Surrogate-model predictions

monoclinic HfO2, interstitial Be as a nearest neighbour of a single Sr atom replacing Hf | estimated HSE06 | association energy for Sr_Hf(-2) + Be_i(+2) → Sr_Hf–Be_i(0): 1.34 eV
zinc-blende GaP (F-43m), complex of a Be_i interstitial and a Mn atom at an interstitial site | surrogate HSE06 | fixed-charge binding energy (q = +1): 1.03 eV
quartz (SiO2) (P3221), one Br atom in place of a host O atom adjacent to the As-on-O substitution | ML-estimated HSE06 | complex binding energy, As_O(-1) + Br_O(-1) → As_O–Br_O(-2): 0.19 eV
wurtzite AlN, S on N's site next to W on Al's site | ML-estimated HSE06 | charge-conserving binding energy for S_N(0) + W_Al(-2) → S_N–W_Al(-2): 1.96 eV